Surrogate-model predictions

film of P4̄m2 CdZnTe₂(001) [zincblende (100)] on Fm3̄m NaF(100) by ML-r2SCAN+rVV10 => ideal work of separation (W_sep) 0.36 J/m^2
film of Fm3̄m Ni(111) on F4̄3m ZnTe(110) by ML-r2SCAN+rVV10 (remark: this method failed a lab check: work of separation) => ideal work of separation (W_sep) 1.56 J/m^2
film of Cmcm ZrSi₂(010) on R3̄ BaSnF₆(101̄0) by ML-r2SCAN+rVV10 (remark: this method failed a lab check: work of separation) => ideal work of separation (W_sep) 2.24 J/m^2
film of I4/mmm NbGa₃(112) on Fd3̄m YIr₂(110) by ML-r2SCAN+rVV10 => ideal work of separation (W_sep) 3.6 J/m^2
film of P6₂22 NbSi₂(101̄0) on Fm3̄m Li₂Te(111) by ML-r2SCAN+rVV10 (remark: this method failed a lab check: work of separation) => ideal work of separation (W_sep) 0.97 J/m^2
I4/mcm Mo2B(001) on Fm-3m LaN(100) by ML-r2SCAN+rVV10 (remark: this method failed a lab check: work of separation) => ideal work of separation (W_sep) 3.68 J/m^2
film of Fm3̄m Ni(100) on P6₃/mcm Zr₅Al₃C(101̄0) by ML-r2SCAN+rVV10 => ideal work of separation (W_sep) 4.28 J/m^2
film of Fd3̄m LaMg₂(111) on Pm3̄m VTc(100) by ML-r2SCAN+rVV10 => ideal work of separation (W_sep) 3.21 J/m^2